{"compound": "Ca2TiO4 (calcium titanium oxide)", "space_group": "I4/mmm", "system": "point defect Cl_{O}", "method": "ML-hybrid DFT (HSE06)", "remark": "further charges may be stable", "donor level (+/0) above Ev [eV]": 3.54}
{"compound": "ScUBiO6 (scandium uranium bismuth oxide)", "space_group": "P-1", "system": "point defect O_{i}", "method": "ML-r2SCAN with HSE06 band edges", "remark": "further charges may be stable", "donor level (+/0) above Ev [eV]": 0.76}
{"compound": "KBi2CuS4 (potassium bismuth copper sulfide)", "space_group": "Cmc21", "system": "point defect Zn_{Cu}", "method": "ML-hybrid DFT (HSE06)", "remark": "further charges may be stable", "donor level (+/0) above Ev [eV]": 1.51}
{"compound": "AlZn2NbN4 (aluminum zinc niobium nitride)", "space_group": "Pmn21", "system": "point defect V_{N}", "method": "ML-r2SCAN with HSE06 band edges", "remark": "further charges may be stable", "donor level (+/0) above Ev [eV]": 2.82}
{"compound": "K8SbNb7O24", "space_group": "R3", "system": "point defect Ba_{K}", "method": "ML-r2SCAN with HSE06 band edges", "remark": "further charges may be stable", "donor level (+/0) above Ev [eV]": 3.85}
{"compound": "Ba2Si (barium silicide)", "space_group": "Pnma", "system": "point defect Ac_{Ba}", "method": "ML-r2SCAN with HSE06 band edges", "remark": "further charges may be stable", "donor level (+/0) above Ev [eV]": 0.33}
{"compound": "MgBe2Ag4Sn2SeS8", "space_group": "P-1", "system": "point defect V_{Sn}", "method": "ML-hybrid DFT (HSE06)", "remark": "further charges may be stable", "donor level (+/0) above Ev [eV]": 0.87}
{"compound": "Ba2Ge3O8", "space_group": "P21/c", "system": "point defect V_{O}", "method": "ML-DD-RSH-CAM", "remark": "further charges may be stable", "donor level (+/0) above Ev [eV]": 4.07}
{"compound": "ScTi3N5 (scandium titanium nitride)", "space_group": "P-1", "system": "point defect V_{N}", "method": "ML-hybrid DFT (HSE06)", "remark": "further charges may be stable", "donor level (+/0) above Ev [eV]": 1.47}
{"compound": "Ca3Nb4Pb3O19 (calcium niobium lead oxide)", "space_group": "R3", "system": "point defect O_{i}", "method": "ML-r2SCAN with HSE06 band edges", "remark": "further charges may be stable", "donor level (+/0) above Ev [eV]": 1.57}
{"compound": "NbFeSb (niobium iron antimonide)", "space_group": "F-43m", "system": "point defect Se_{Sb}", "method": "ML-r2SCAN with HSE06 band edges", "remark": "further charges may be stable", "donor level (+/0) above Ev [eV]": 1.21}
{"compound": "MnS2 (manganese sulfide)", "space_group": "Pa-3", "system": "point defect Cl_{S}", "method": "ML-hybrid DFT (HSE06)", "remark": "further charges may be stable", "donor level (+/0) above Ev [eV]": 0.37}
{"compound": "Mg5NiO6 (magnesium nickel oxide)", "space_group": "C2/m", "system": "point defect O_{i}", "method": "ML-r2SCAN with HSE06 band edges", "remark": "further charges may be stable", "donor level (+/0) above Ev [eV]": 0.75}
{"compound": "CaMgO2", "space_group": "C2/m", "system": "Ca vacancy", "method": "ML-DD-RSH-CAM", "remark": "further charges may be stable", "donor level (+/0) above Ev [eV]": 1.43}
{"compound": "KBi3F10 (potassium bismuth fluoride)", "space_group": "Fm-3m", "system": "point defect V_{F}", "method": "ML-hybrid DFT (HSE06)", "remark": "further charges may be stable", "donor level (+/0) above Ev [eV]": 4.49}
{"compound": "SnO2", "space_group": "P42/mnm", "system": "Mn on Sn's site", "method": "ML-DFT (r2SCAN)", "remark": "further charges may be stable", "donor level (+/0) above Ev [eV]": 0.72}
{"compound": "Cs2NaScF6 (cesium sodium scandium fluoride)", "space_group": "Fm-3m", "system": "point defect S_{F}", "method": "ML-r2SCAN with HSE06 band edges", "remark": "further charges may be stable", "donor level (+/0) above Ev [eV]": 3.36}
{"compound": "MgO (magnesium oxide)", "space_group": "Fm-3m", "system": "point defect Ce_{Mg}", "method": "ML-PBE0", "remark": "further charges may be stable", "donor level (+/0) above Ev [eV]": 6.47}
{"compound": "Mn2(Se2O5)(SeO3)2", "space_group": "C2/c", "system": "point defect V_{O}", "method": "ML-r2SCAN with HSE06 band edges", "remark": "further charges may be stable", "donor level (+/0) above Ev [eV]": 1.38}
{"compound": "CrVSe3 (chromium vanadium selenide)", "space_group": "P21/m", "system": "point defect Br_{Se}", "method": "ML-DD-RSH-CAM", "remark": "further charges may be stable", "donor level (+/0) above Ev [eV]": 0.69}
{"compound": "CdTlPSe", "space_group": "R3m", "system": "P vacancy", "method": "ML-r2SCAN+rVV10 with HSE06 band edges", "remark": "further charges may be stable", "donor level (+/0) above Ev [eV]": 0.59}
{"compound": "Ag2SnSe2S", "space_group": "Cmc21", "system": "point defect V_{Sn}", "method": "ML-hybrid DFT (HSE06)", "remark": "further charges may be stable", "donor level (+/0) above Ev [eV]": 0.21}
{"compound": "Ga2Si2O7", "space_group": "P21/c", "system": "point defect P_{Si}", "method": "ML-r2SCAN with HSE06 band edges", "remark": "further charges may be stable", "donor level (+/0) above Ev [eV]": 5.24}
{"compound": "NaLiAg2Se2 (sodium lithium silver selenide)", "space_group": "P21", "system": "point defect Se_{i}", "method": "ML-hybrid DFT (HSE06)", "remark": "further charges may be stable", "donor level (+/0) above Ev [eV]": 0.10}
{"compound": "Au2HgSiSe4", "space_group": "Pmn21", "system": "point defect La_{Hg}", "method": "ML-hybrid DFT (HSE06)", "remark": "further charges may be stable", "donor level (+/0) above Ev [eV]": 0.96}
{"compound": "AgGa3As2Se2", "space_group": "P-4m2", "system": "point defect O_{As}", "method": "ML-hybrid DFT (HSE06)", "remark": "further charges may be stable", "donor level (+/0) above Ev [eV]": 0.81}
{"compound": "GaTaO4 (gallium tantalum oxide)", "space_group": "Pnc2", "system": "point defect Ta_{i}", "method": "ML-DD-RSH-CAM", "remark": "further charges may be stable", "donor level (+/0) above Ev [eV]": 5.12}
{"compound": "MgBe8ZnGeP8", "space_group": "I-42d", "system": "point defect V_{Zn}", "method": "ML-r2SCAN with HSE06 band edges", "remark": "further charges may be stable", "donor level (+/0) above Ev [eV]": 0.22}
{"compound": "CdZn4S5 (cadmium zinc sulfide)", "space_group": "R3m", "system": "point defect S_{i}", "method": "ML-hybrid DFT (HSE06)", "remark": "further charges may be stable", "donor level (+/0) above Ev [eV]": 0.40}
{"compound": "Be5Te3Se2", "space_group": "I-4m2", "system": "Te vacancy", "method": "ML-DD-RSH-CAM", "remark": "further charges may be stable", "donor level (+/0) above Ev [eV]": 1.62}
{"compound": "CuRhO2 (copper rhodium oxide)", "space_group": "R-3m", "system": "point defect H_{i}", "method": "ML-hybrid DFT (HSE06)", "remark": "further charges may be stable", "donor level (+/0) above Ev [eV]": 0.60}
{"compound": "Mg6Se5S", "space_group": "C2/m", "system": "point defect P_{S}", "method": "ML-hybrid DFT (HSE06)", "remark": "further charges may be stable", "donor level (+/0) above Ev [eV]": 0.43}